{"compound": "TlCu5As7", "space_group": "P21/m", "method": "ML-r2SCAN+rVV10", "universal anisotropy index": 0.88}